Neural-network predictions for materials that may not exist (not calculations)

ML-r2SCAN+rVV10 predicts that amorphous Sb–Te–Se (44 at.% Sb, 17 at.% Te and 39 at.% Se) (remark: a learned potential made the glass) has a ρ of 5.48 g/cc.

ML-r2SCAN+rVV10 predicts that amorphous HfLaSiOx (Hf:La:Si = 73:14:13) (remark: a learned potential made the glass) has a ρ of 8.07 g/cc.

ML-r2SCAN+rVV10 gives amorphous ZnGeInOx (Zn:Ge:In = 73:19:8) (remark: a learned potential made the glass) a ρ of 5.43 g/cc.

ML-r2SCAN+rVV10 predicts that amorphous SiGeAlOx (Si:Ge:Al = 48:41:11) (remark: a learned potential made the glass) has a ρ of 2.87 g/cc.

ML-r2SCAN+rVV10 gives amorphous Zr38Sc25Hf19Ta18 oxide (remark: a learned potential made the glass) a ρ of 6.50 g/cc.

ML-r2SCAN+rVV10 gives amorphous BiAlZrOx (Bi:Al:Zr = 41:37:22) (remark: a learned potential made the glass) a ρ of 6.34 g/cc.

ML-r2SCAN+rVV10 gives amorphous Al72Cu28 oxide (remark: a learned potential made the glass) a ρ of 3.71 g/cc.

ML-r2SCAN+rVV10 predicts that amorphous Ge–Se–S (30 at.% Ge, 49 at.% Se and 21 at.% S) (remark: a learned potential made the glass) has a ρ of 3.67 g/cc.